compound & space group & system & theory & E_surf [J/m^2] \\
\hline
MgZnGa₁₄ & Cmmm & (110) facet & ML-r2SCAN meta-GGA & 0.47 \\
Hf₇ScNb₄Te₈ & I4/mmm & (001) facet & ML-GGA-PBEsol & 0.17 \\